Surrogate-model predictions

Q: What does ML-r²SCAN+rVV10 give for a film of Ni₃S₂(101̄1) (R32) on TbHg(110) (Pm3̄m)?
A: The work per unit area to separate the interface into two free surfaces is 2.3 J m-2.

Task: estimate the ML-r²SCAN+rVV10 result for a film of GaP(111)B (F4̄3m) on Ba₂PCl(0001) (R3̄m).
Answer: work per unit area to separate the interface into two free surfaces 0.4 J m-2

Task: estimate the ML-r²SCAN+rVV10 result for a film of Sn(100) (I4₁/amd) on PdSb₂(110) (Pa3̄).
Answer: work per unit area to separate the interface into two free surfaces 1.5 J m-2

Task: estimate the ML-r²SCAN+rVV10 result for a film of In(110) (I4/mmm) on SrMg₂Bi₂(101̄1) (P3̄m1) (remark: this method failed a lab check: work of separation).
Answer: work per unit area to separate the interface into two free surfaces 0.6 J m-2